ZnSiAsP (I2_12_12_1), neutral vacant arsenic site, in the arsenic-rich limit by ML-r2SCAN meta-GGA -> defect formation energy 3.12 eV
La6P2Pd3S (C2/m), neutral vacant lanthanum site, in the lanthanum-rich limit by ML-r2SCAN+rVV10 -> defect formation energy 3.22 eV
Y-Mn-Fe compound Y2MnFe (R3m), neutral vacant manganese site, in the manganese-rich limit by ML-r2SCAN meta-GGA -> defect formation energy 1.05 eV
chromium calcium sulfide Cr4CaS3 (I4/mmm), neutral vacant chromium site, in the chromium-rich limit by ML-r2SCAN+rVV10 -> defect formation energy -0.07 eV
Ti-V-Ni compound Ti2V3Ni (R-3m), neutral vacant vanadium site, in the vanadium-rich limit by ML-r2SCAN meta-GGA -> defect formation energy 2.59 eV
Bi2Pt4Au7 (R-3m), neutral Au vacancy, Au-rich by ML-r2SCAN meta-GGA -> defect formation energy 0.41 eV
Bi2Ir2O7 (Fd-3m), neutral Bi vacancy, Bi-rich by ML-r2SCAN meta-GGA -> defect formation energy 2.44 eV
lutetium gallium bismuth oxide Lu2Ga3BiO9 (C2), neutral vacant oxygen site, in the oxygen-rich limit by ML-r2SCAN meta-GGA -> defect formation energy 4.42 eV
FeP2TeO8 (P-1), neutral vacant oxygen site, in the oxygen-rich limit by ML-r2SCAN+U -> defect formation energy 3.49 eV
La2PNi (R-3m), neutral Ni vacancy, Ni-rich by ML-r2SCAN meta-GGA -> defect formation energy 0.45 eV
lanthanum iron oxide LaFeO3 (R-3c), neutral vacant iron site, in the iron-rich limit by ML-r2SCAN+U -> defect formation energy 6.48 eV
Y-In compound YIn5 (Cmmm), neutral vacant indium site, in the indium-rich limit by ML-r2SCAN meta-GGA -> defect formation energy 0.25 eV
Ba-Al-Ga compound Ba5Al5Ga (P-6m2), neutral vacant aluminum site, in the aluminum-rich limit by ML-r2SCAN meta-GGA -> defect formation energy 1.24 eV
Pd-Ti-Al compound Pd2TiAl (Fm-3m), neutral vacant palladium site, in the palladium-rich limit by ML-r2SCAN meta-GGA -> defect formation energy 1.52 eV
BaInAsO (Pmc2_1), neutral vacant indium site, in the indium-rich limit by ML-r2SCAN meta-GGA -> defect formation energy 3.37 eV
SbBi (P6_3/mmc), neutral vacant bismuth site, in the bismuth-rich limit by ML-r2SCAN meta-GGA -> defect formation energy 1.25 eV